{"formula": "CsKNp2V4O16", "sg": "C2/m", "xc": "ML-r2SCAN", "effective mass of electrons [m_0]": 5.9}
{"formula": "Ge5Sn3Se", "sg": "P6_3/mcm", "xc": "ML-r2SCAN", "plasma frequency [eV]": 3.10}
{"formula": "(210) Ru2ZnW surface", "sg": "Fm-3m", "xc": "ML-r²SCAN+rVV10", "work function Φ [eV]": 4.48}
{"formula": "(0001) BaTb2Mn6 surface", "sg": "P-3m1", "xc": "ML-r2SCAN", "work function Φ [eV]": 2.21}